Calculated results with some random noise added

compound & case & method & remark & result \\
\hline
hafnon (hafnium silicate) & (Si$_\text{Hf}$ + Si$_\text{Hf}$) complex & approximate DFT-HSE06 & the host may rearrange around Si_Hf(+2) & binding energy of the complex (energy released on pairing) for (Si$_\text{Hf}$-Si$_\text{Hf}$)$^{3+}$ formed from Si$_\text{Hf}^{+}$ + Si$_\text{Hf}^{2+}$ 1.51 eV \\
sapphire (alumina) & (Cl$_\text{O}$ + Hf$_\text{Al}$) complex & approximate DFT-HSE06 & Cl_O–Hf_Al(0) has rearranged away from the named sites; the host may rearrange around Cl_O–Hf_Al(0) & binding energy of the complex (energy released on pairing) for neutral defects 2.22 eV \\